Surrogate-model predictions

{"formula": "3C-SiC", "sg": "F-43m", "case": "1NN complex of the N_C substitutional defect with one Cl atom in place of a host C atom", "xc": "estimated HSE06", "complex binding energy for total charge +1 [eV]": 0.05}